Values estimated by a neural network (not first-principles results).

We ran ML-r²SCAN+rVV10 with HSE06 band edges on Si vacancy in Ba2GeSiAs4 (I-4) (in the growth that favours it most) (remark: further charges may be stable) and found that its defect formation energy at mid-gap is 1.1 eV.